Machine-learning estimates, not calculations

Rh(001) deposited on Si-terminated W5Si3(110) (W5Si3 structure) was studied in ML-predicted r2SCAN+rVV10 (remark: this method has passed no lab check, and failed one on pairs that react), where its work of separation equals 4.9 J/m².
Within ML-predicted r2SCAN+rVV10, CuGaO2(01-12) deposited on Li3TaO4(001) is found to have a work of separation of 1.53 J/m².
Within ML-predicted r2SCAN+rVV10, Al(001) deposited on ZrO2(101) (tetragonal zirconia structure) (remark: this method failed a lab check: a work of adhesion's change between two substrates) is found to have a work of separation of 0.87 J/m².
AgMg(110) deposited on Al2O3(0001) (corundum structure) was studied in ML-predicted r2SCAN+rVV10 (remark: this method failed a lab check: a work of adhesion's change between two substrates), where its work of separation equals 1.12 J/m².
Within ML-predicted r2SCAN+rVV10, Cr2O3(01-12) deposited on Cs2ZrCl6(100) is found to have a work of separation of 0.29 J/m².
HfS2(0001) deposited on CdF2(111) was studied in ML-predicted r2SCAN+rVV10, where its work of separation equals 0.36 J/m².
Within ML-predicted r2SCAN+rVV10, P63/mmc Nb2AlC(0001) on Fm-3m Rh(100) is found to have a work of separation of 6.54 J/m².
Within ML-predicted r2SCAN+rVV10, Mo(100) deposited on Te(10-10) (remark: this method failed a lab check: work of separation) is found to have a work of separation of 3.3 J/m².
Within ML-predicted r2SCAN+rVV10, cubic TaN(100) deposited on PtSb(10-10) is found to have a work of separation of 1.33 J/m².
I4/m Nb21S8(100) on I4/mcm Hf2Ge(101) was studied in ML-predicted r2SCAN+rVV10, where its work of separation equals 3.11 J/m².
KH(100) deposited on LaOCl(001) was studied in ML-predicted r2SCAN+rVV10, where its work of separation equals 0.26 J/m².
Within ML-predicted r2SCAN+rVV10, RuB2(001) deposited on FePt(001) is found to have a work of separation of 3.98 J/m².